Surrogate-model predictions

{"formula": "zinc-blende GaP", "sg": "F-43m", "case": "Sn on Ga's site next to interstitial Mn", "xc": "ML-estimated HSE06 hybrid DFT", "remark": "shallow levels aren't counted", "transition level ε(+2/+1) measured from the VBM [eV]": 0.86}
{"formula": "rhombohedral lithium metatantalate", "case": "Pd diffusing interstitially, singly positive", "xc": "estimated HSE06 hybrid DFT", "migration barrier [eV]": 1.11}
{"formula": "rutile titania", "sg": "P4₂/mnm", "case": "C(O)-Crᵢ pair", "xc": "estimated HSE06 hybrid DFT", "association energy (positive means attraction) for C(O)⁺⁶ + Crᵢ⁺² → (C(O)–Crᵢ)⁺⁸ [eV]": -0.21}
{"formula": "hafnium orthosilicate", "sg": "I4₁/amd", "case": "Al(Hf)-Mg(Hf) pair", "xc": "estimated HSE06 hybrid DFT", "remark": "shallow levels aren't counted", "transition level ε(+1/0) measured from the VBM [eV]": 0.26}
{"formula": "zinc-blende gallium(III) arsenide", "case": "Se(As)-Clᵢ pair", "xc": "ML-predicted HSE06 hybrid DFT", "remark": "shallow levels aren't counted", "transition level ε(+2/0) measured from the VBM [eV]": 0.34}
{"formula": "diamond-cubic germanium", "case": "Fᵢ-Nᵢ pair", "xc": "ML-estimated HSE06 hybrid DFT", "association energy (positive means attraction) for neutral pair from neutral constituents [eV]": 1.59}
{"formula": "garnet Y₃Al₅O₁₂", "case": "Zr diffusing interstitially, doubly positive", "xc": "ML-r2SCAN meta-GGA", "migration barrier [eV]": 1.41}
{"formula": "wurtzite gallium(III) nitride", "case": "Si(Ga)-V(Ga) pair", "xc": "surrogate HSE06 hybrid DFT", "remark": "shallow levels aren't counted", "acceptor ionization energy (0/-1) [eV]": 1.49}
{"formula": "cubic Y2O3", "sg": "Ia-3", "case": "Mg on Y's site next to Ti on Y's site", "xc": "estimated HSE06 hybrid DFT", "remark": "shallow levels aren't counted", "donor ionization energy (+1/0) [eV]": 4.83}
{"formula": "3C-carborundum", "case": "Al(Si)-Nᵢ pair", "xc": "ML-predicted HSE06 hybrid DFT", "association energy (positive means attraction) for E_F at the VBM [eV]": 1.38}
{"formula": "disilicon dinitride oxide", "sg": "Cmc2₁", "case": "S(O)-Ti(Si) pair", "xc": "ML-estimated HSE06 hybrid DFT", "association energy (positive means attraction) for E_F at the CBM [eV]": 0.3}
{"formula": "alpha-aluminium oxide", "case": "Cl(O)-In(Al) pair", "xc": "ML-predicted HSE06 hybrid DFT", "association energy (positive means attraction) for Cl(O)⁺¹ + In(Al)⁻² → (Cl(O)–In(Al))⁻¹ [eV]": 1.83}